Machine-learning estimates, not calculations

We ran ML-estimated r²SCAN+rVV10 on BaSrTi₂O₆(110) [perovskite (100)] with a ScPt₃(100) overlayer (remark: this method failed a lab check: work of separation) and found that its ideal work of separation (W_sep) is 2.66 J/m^2.
We ran ML-estimated r²SCAN+rVV10 on SnS(100) with a HfTe₂(0001) overlayer (remark: this method failed a lab check: work of separation) and found that its ideal work of separation (W_sep) is 0.33 J/m^2.
We ran ML-estimated r²SCAN+rVV10 on Pm-3n W(100) on I4/mcm Mo5Ge3(110) and found that its ideal work of separation (W_sep) is 5.01 J/m^2.
We ran ML-estimated r²SCAN+rVV10 on Im-3m Li(110) on Fm-3m Ni(100) and found that its ideal work of separation (W_sep) is 2.51 J/m^2.